ML-r2SCAN+U gives MgNiAl4O8 [R3m] an effective mass (holes) of 8.5 m_0.
ML-r2SCAN+rVV10 with HSE06 band edges predicts that a BN(110) [F-43m]/YVO4(100) [I4_1/amd] stack has a hole barrier from BN into YVO4 of 1.85 eV.